| compound | theory | remark | estimated Tauc band gap [eV] |
|---|---|---|---|
| Sb11Se71S18 glass (at.%) | ML-r2SCAN with HSE06's shift | a learned potential made the glass; this method failed a lab check | 1.41 |
| Y0.7Si0.3O1.2N0.3 glass | ML-r2SCAN with HSE06's shift | a learned potential made the glass; this method failed a lab check | 4.32 |
| amorphous Na71Ni18Si11 oxide | ML-r2SCAN with HSE06's shift | a learned potential made the glass; this method failed a lab check | 3.60 |
| Si0.72La0.2Al0.08O0.59N0.85 glass | ML-r2SCAN with HSE06's shift | a learned potential made the glass; this method failed a lab check | 4.53 |